Machine-learning estimates, not calculations

With estimated r2SCAN+rVV10, we obtain for Fm-3m Al(110) on P63/mmc GaS(0001) (remark: this method failed a lab check: work of separation) an interfacial work of separation of 0.3 J/m^2.
With estimated r2SCAN+rVV10, we obtain for the MgCu2-type ScNi₂(100)/cubic PbTe(100) interface (remark: this method failed a lab check: work of separation) an interfacial work of separation of 2 J/m^2.
With estimated r2SCAN+rVV10, we obtain for the hexagonal TaSi₂(0001)/cubic LaRu₂(111) interface an interfacial work of separation of 3.2 J/m^2.
Calculations on the full-Heusler Co₂MnGe(100)/tetragonal Mo₂B(211) interface with estimated r2SCAN+rVV10 yield an interfacial work of separation of 4.9 J/m^2.
With estimated r2SCAN+rVV10, we obtain for the orthorhombic PtO₂(100)/orthorhombic Bi₂S₃(100) interface an interfacial work of separation of 1.3 J/m^2.
Calculations on the orthorhombic Pd₃S(001)/B1 MgO(100) interface with estimated r2SCAN+rVV10 (remark: this method failed a lab check: work of separation) yield an interfacial work of separation of 0.9 J/m^2.
Calculations on the hexagonal ZrB₂(112̄0)/tetragonal Sn(110) interface with estimated r2SCAN+rVV10 yield an interfacial work of separation of 2.3 J/m^2.
Calculations on the cubic ErAuSn(110)/tetragonal ZnGeAs₂(110) interface with estimated r2SCAN+rVV10 yield an interfacial work of separation of 1.6 J/m^2.
With estimated r2SCAN+rVV10, we obtain for the orthorhombic Ag₂O₃(010)/tetragonal SrMoO₄(001) interface an interfacial work of separation of 1.2 J/m^2.
Calculations on the B1 LiF(100)/rhombohedral SnSb₂Te₄(0001) interface with estimated r2SCAN+rVV10 yield an interfacial work of separation of 0.2 J/m^2.
With estimated r2SCAN+rVV10, we obtain for the orthorhombic Cu₃Sn(001)/tetragonal Nb₃B₂(111) interface an interfacial work of separation of 3.5 J/m^2.
Calculations on Fm-3m Co2MnGe(111) on P213 PtAl(100) with estimated r2SCAN+rVV10 yield an interfacial work of separation of 3.7 J/m^2.